Surrogate-model predictions

We ran ML-predicted r2SCAN+rVV10 on CuAu(101) on AlF3(10−10) (rhombohedral trifluoride structure) (remark: this method failed a lab check: a work of adhesion's change between two substrates) and found that its work of separation is 0.3 J/m².
We ran ML-predicted r2SCAN+rVV10 on cubic TiC(100)/rock-salt HoS(100) and found that its work of separation is 1.4 J/m².
When C15 NdPt2(111)/cubic Si(110) is calculated with ML-predicted r2SCAN+rVV10 (remark: this method failed a lab check: work of separation), the work of separation is 3.24 J/m².
When tetragonal HfO2(001)/tetragonal HgI2(001) is calculated with ML-predicted r2SCAN+rVV10, the work of separation is 0.22 J/m².
We ran ML-predicted r2SCAN+rVV10 on cubic RuAl(110)/hexagonal PtSb(10-11) and found that its work of separation is 2.77 J/m².
We ran ML-predicted r2SCAN+rVV10 on P63/mmc Nb2GaC(0001) on P63mc CuI(10-10) (remark: this method failed a lab check: work of separation) and found that its work of separation is 2.2 J/m².
We ran ML-predicted r2SCAN+rVV10 on tetragonal ZnF2(101)/rhombohedral LiCoO2(0001) and found that its work of separation is 0.99 J/m².
We ran ML-predicted r2SCAN+rVV10 on R-3c IrF3(0001) on R-3c CaCO3(0001) and found that its work of separation is 0.88 J/m².